Predictions of a model fitted to DFT for possibly hypothetical materials (not calculations):

Q: What does ML-r2SCAN with HSE06 band edges give for the hydrogen interstitial (H_i) in Cd5OS4 in I-4m2, tetragonal (remark: further charges may be stable)?
A: The donor level (+/0) above E_v is 1.70 eV.

Q: What does ML-HSE06 give for silicon at the arsenic position (SiAs) in As2Te3 (arsenic tritelluride) in C2/m, monoclinic (remark: further charges may be stable)?
A: The acceptor ionization energy (0/-) is 0.50 eV.

Q: What does ML-r2SCAN+rVV10 with HSE06 band edges give for InP(110) (F-43m) with a MgTe(11-20) (P63mc) overlayer, coincidence cell 2?
A: The valence-band edge of the film above that of the substrate is -0.46 eV.

Q: What does ML-r2SCAN with HSE06 band edges give for H-terminated diamond(001) with a NbS overlayer (remark: this method failed a lab check)?
A: The n-SBH is 4.86 eV.

Task: estimate the ML-r2SCAN result for Ti2Co6Hg3P4S24 in P-1, triclinic.
Answer: static k value 13.1

Task: estimate the ML-r2SCAN result for TbGa3N4 in Cm, monoclinic.
Answer: isotope-pure κ_ph at T = 300 K, averaged over directions (BTE, r2SCAN) 23.0 W/mK

Task: estimate the ML-r2SCAN+U result for ScU3O10 in P-1, triclinic.
Answer: G 59 GPa

Task: estimate the ML model of a dielectric-dependent hybrid + spin-orbit coupling result for PbSnO3/Sr0.5Pb0.5SnO3 on SrSnO3(001) (remark: this method failed a lab check).
Answer: conduction-band edge of the second layer above that of the first layer 0.13 eV

Task: estimate the ML-r2SCANh result for Zn3V2O8 (zinc orthovanadate) in P4332, cubic.
Answer: static k value 11.8

Q: What does an ML model of a dielectric-dependent hybrid + spin-orbit coupling give for β-In0.25Ga1.75O3/β-Al0.75Ga1.25O3 on β-Al0.5In0.25Ga1.25O3(−201) (remark: this method failed a lab check)?
A: The valence-band edge of the first layer above that of the second layer is 0.19 eV.

Q: What does ML-r2SCAN give for LaMg6Al2V4Rh9 in P4/mmm, tetragonal?
A: The predicted bandgap is 0.00 eV.

Task: estimate the ML-HSE06 result for K2Ni3F8 in C2/m, monoclinic.
Answer: predicted bandgap 6.00 eV

Task: estimate the ML model of a dielectric-dependent hybrid + spin-orbit coupling result for SrHf0.25Sn0.75O3/K0.5Ag0.5Ta0.25Nb0.75O3 on BaTiO3(001) (remark: this method failed a lab check).
Answer: valence-band edge of the first layer above that of the second layer -0.93 eV

Q: What does ML-r2SCAN+U give for Li2Mn2Si2O7 in Ama2, orthorhombic?
A: The predicted bandgap is 3.39 eV.

Q: What does ML-r2SCAN give for NbAuNi4 in F-43m?
A: The Drude plasma frequency is 2.75 eV.

Q: What does ML-HSE06 give for interstitial O in AlBi3P4O16 in I41/amd (remark: further charges may be stable)?
A: The donor level (+/0) above E_v is 0.87 eV.

Q: What does ML-r2SCAN+rVV10 with HSE06 band edges give for the NbP(001) (I41md)/CsAuCl3(001) (I4/mmm) interface (remark: this method failed a lab check)?
A: The n-SBH is 0.01 eV.

Q: What does ML-r2SCAN give for Sr6YSc(BO3)6 in R-3 (at 300 K)?
A: The κ_lat without phonon-isotope scattering is 1.68 W/mK.

Q: What does ML-r2SCAN give for the Ca3Lu2ScAl2Ru8(10-11) surface in P312, trigonal?
A: The γ_surf is 1.40 J/m2.

Q: What does ML-PBEsol give for SrTh in P4/mmm, tetragonal?
A: The electrical resistivity at 300 K is 49 μΩ-cm.

Q: What does ML-r2SCAN give for Y2Sc10TaAs9O43 in R3m, rhombohedral?
A: The high-frequency dielectric constant is 3.68.

Task: estimate the ML-HSE06 + spin-orbit coupling result for the Al0.5625In0.4375As/In0.625Al0.375P0.5Sb0.5 heterojunction on GaAs(001) (remark: this method failed a lab check).
Answer: conduction-band edge of the second layer above that of the first layer -0.10 eV

Task: estimate the ML-r2SCAN+rVV10 result for the Ti3Se4(11-20) (P63/m)/HfO2(110) (P42/mnm) interface (remark: this method failed a lab check).
Answer: interfacial work of separation 0.92 J/m2

Q: What does ML-HSE06 give for ZrOSF6 in P21/c, monoclinic?
A: The predicted bandgap is 6.47 eV.